Surrogate-model predictions

TaSb2(10-1) on top of Mg2PN3(100) by estimated r2SCAN+rVV10 (remark: this method failed a lab check: work of separation) -> work of separation 0.57 J/m²
YIr2(100) on top of In(001) by estimated r2SCAN+rVV10 -> work of separation 2.65 J/m²